# Surrogate-model predictions

| compound | theory | remark | electron injection barrier [eV] |
|---|---|---|---|
| zirconium silicon sulfide/ML tin disulfide | ML-r2SCAN+rVV10 with HSE06 band edges | this method failed a lab check | 0.26 |
| dicalcium nitride/ML WSSe (Se side down) | ML-r2SCAN+rVV10 with HSE06 band edges | this method failed a lab check | 0.48 |